Machine-learning estimates, not calculations

{"formula": "Pt2Ge(10-11) on a Bi2O2Te(101) substrate", "xc": "estimated r2SCAN+rVV10", "remark": "this method failed a lab check: work of separation", "work of separation W_sep [J/m²]": 1.2}
{"formula": "LiTa3O8(110) on an InTaO4(010) substrate", "xc": "estimated r2SCAN+rVV10", "work of separation W_sep [J/m²]": 0.8}
{"formula": "In(101) on a CaMg2N2(10-11) substrate", "xc": "estimated r2SCAN+rVV10", "remark": "this method failed a lab check: work of separation", "work of separation W_sep [J/m²]": 0.8}
{"formula": "TiTc(111) on a NaYS2(0001) substrate", "xc": "estimated r2SCAN+rVV10", "remark": "this method failed a lab check: work of separation", "work of separation W_sep [J/m²]": 0.9}
{"formula": "Cmce Ba2PdF6(100) on Ima2 Ba2In2O5(100)", "xc": "estimated r2SCAN+rVV10", "work of separation W_sep [J/m²]": 1.8}
{"formula": "LaGa2(10-12) on an AlInAs2(001) [zincblende (100)] substrate", "xc": "estimated r2SCAN+rVV10", "remark": "this method failed a lab check: work of separation", "work of separation W_sep [J/m²]": 1.9}
{"formula": "HoTl(100) on a ZnTe(100) substrate", "xc": "estimated r2SCAN+rVV10", "remark": "this method failed a lab check: work of separation", "work of separation W_sep [J/m²]": 2}
{"formula": "Sc5Ge3(0001) on a Ni2Ge(100) substrate", "xc": "estimated r2SCAN+rVV10", "work of separation W_sep [J/m²]": 3.2}
{"formula": "Fm-3m ThN(100) on P63/mmc Ti3AlC2(0001)", "xc": "estimated r2SCAN+rVV10", "work of separation W_sep [J/m²]": 2.3}
{"formula": "P63/mmc V2AlC(0001) on R-3m NaTmS2(0001)", "xc": "estimated r2SCAN+rVV10", "remark": "this method failed a lab check: work of separation", "work of separation W_sep [J/m²]": 1.4}
{"formula": "Sr2Ru3O10(10-1) on a TaRu(101) substrate", "xc": "estimated r2SCAN+rVV10", "work of separation W_sep [J/m²]": 4.9}
{"formula": "NbIr(101) on a CuAu(101) substrate", "xc": "estimated r2SCAN+rVV10", "work of separation W_sep [J/m²]": 3.2}
{"formula": "Fd-3m LaNi2(111) on P63/m Ca5P3O12F(0001)", "xc": "estimated r2SCAN+rVV10", "remark": "this method failed a lab check: work of separation", "work of separation W_sep [J/m²]": 0.9}
{"formula": "film of Rh(001) on Mo-terminated Mo3Si(110)", "xc": "estimated r2SCAN+rVV10", "remark": "this method has passed no lab check, and failed one on pairs that react", "work of separation W_sep [J/m²]": 5.6}
{"formula": "MnS(100) on a Ca2Nb2O7(110) substrate", "xc": "estimated r2SCAN+rVV10", "work of separation W_sep [J/m²]": 0.9}
{"formula": "P4mm PbTiO3(100) on I4mm BaSrTi2O6(110) [perovskite (100)]", "xc": "estimated r2SCAN+rVV10", "work of separation W_sep [J/m²]": 2.6}